This document contains no calculations or measurements, only machine-learned estimates of what each named method would give. Some random noise has been added.

Within the ML-estimated r2SCAN+rVV10 approximation, the relaxed adhesion energy (work per area to split the interface, minimized over which surface keeps the impurity) for a film of Mo(110) on Mo-ended SrMoO3(001) (cubic perovskite structure) with 4.8e14 atoms/cm² of C at the interface (remark: this method has passed no lab check, and failed one on pairs that react) takes the value 2.3 J/m².
Here the association energy (energy released on pairing, with all species neutral) for a defect pair in La2O3 with a single Te atom replacing O next to substitutional In on the La site is given by ML-estimated HSE06 as 1.3 eV.
Going by ML-estimated HSE06, the binding energy (cost of moving the two defects far apart, all species neutral) for the H-on-O substitution and substitutional Cr on the Hf site on neighbouring sites in polar orthorhombic HfO2 should be about 0.6 eV.
The value we adopt for the ML-estimated r2SCAN best-site segregation energy (interface minus semiconductor interior) of Be on the Si sublattice where YGe meets Si(110) (remark: an idealized interface) is -1.9 eV.
The ML-estimated r2SCAN functional places the segregation energy (best interface site versus semiconductor bulk, negative values favour pile-up) for interstitial Cl at the interface of MoSi2 on Ge(001) (remark: an idealized interface) at -2.3 eV.
System: a complex of the Li-on-W substitution and a vacant Se site at nearest-neighbour separation in bulk 2H-WSe2; functional: ML-estimated HSE06; pair stabilization energy (energy saved by combining two neutral defects into a neutral complex): 1.05 eV.
Entry for an interface between Sc and SiGe(110) containing S substituting for Si (remark: an idealized interface): ML-estimated r2SCAN minimum segregation energy (interface minus semiconductor interior, at the most favourable site) = -3.8 eV.
The ML-estimated r2SCAN number for the bulk-to-interface transfer energy (dopant energy at the best interface site minus that in the semiconductor) of an extra Pd atom between lattice sites at the buried interface of RhSn-covered Si(111) (remark: an idealized interface) is -1.3 eV.
At the ML-estimated HSE06 level, the defect-pair binding energy for the H_i defect and Pd on the Hf sublattice on neighbouring sites in hafnon, HfSiO4 (remark: all defects neutral) is 5.9 eV.
